To the reader: each result here is what a machine-learned model estimates the named functional would give, not a calculation or measurement. Some random noise has been added.

Density functional theory with ML-predicted DFT-r2SCAN puts the segregation energy (best interface site versus semiconductor bulk, negative values favour pile-up) for the C_i defect at the interface between Er5Si3 (Mn5Si3 type) and Si(001) (remark: an idealized interface) at about -2.8 eV.
If ML-predicted DFT-r2SCAN is used for the Sc_i defect in the interfacial region of ZrGe/Si(111) (remark: an idealized interface), the resulting segregation energy (minimum dopant energy over interface sites minus its energy within the semiconductor) is about -1.0 eV.
With ML-predicted DFT-r2SCAN, the segregation energy per atom (most stable interface position minus a position inside the semiconductor) for an extra lithium atom between lattice sites sitting between the YNi (relaxed from COD 2106095) film and the Si(001) surface (remark: an idealized interface) is about -0.3 eV.
Using ML-predicted DFT-r2SCAN, we find that the segregation energy per dopant atom for interstitial silver where a-Al2O3 meets Si(001) (remark: an idealized interface; a learned potential made the glass) is -1.1 eV.
For the Ti_i defect at the buried interface of Ti-covered Si(001) (remark: an idealized interface), the solute segregation energy (energy with the dopant at its preferred interface site less that with it in the semiconductor) expected from ML-predicted DFT-r2SCAN is about -2.1 eV.
